Machine-learning estimates, not calculations

- TiC(100) [Fm-3m] grown on Ba2CaWO6(001) [I4/m]: estimated r2SCAN+rVV10 (remark: this method failed a lab check: work of separation) interfacial work of separation 1.99 J m-2
- I41/amd Mo2N(101) on P6/mmm NbAu2(10-11): estimated r2SCAN+rVV10 interfacial work of separation 4.08 J m-2
- Xe(100) [Fm-3m] grown on C(111) [Fd-3m]: estimated r2SCAN+rVV10 interfacial work of separation 0.38 J m-2
- Fm-3m Au(110) on I4/mcm CoSn2(101): estimated r2SCAN+rVV10 interfacial work of separation 2.03 J m-2